Values estimated by a neural network (not calculations).

Q: What does ML-DFT-r2SCAN give for Sn2FeLa6S14 (No. 143)?
A: The max. phononic bandgap width is 44 cm⁻¹.